Calculated results with some random noise added

At the approximate HSE06 level, the Si<sub>Ge</sub>–As<sub>Ge</sub> pair in rutile GeO<sub>2</sub> shows a pair binding energy (positive = bound) for As<sub>Ge</sub> (q = -1) + Si<sub>Ge</sub> (q = 0) → (As<sub>Ge</sub>–Si<sub>Ge</sub>) (q = -1) of 0.32 eV. At the approximate HSE06 level, Mg on Si's site next to Mg on Si's site in β-Si3N4 (P63/m) (remark: the host may rearrange around Mg_Si–Mg_Si(0)) shows a pair binding energy (positive = bound) for Mg<sub>Si</sub> (q = 0) + Mg<sub>Si</sub> (q = 0) → (Mg<sub>Si</sub>–Mg<sub>Si</sub>) (q = 0) of 1.84 eV.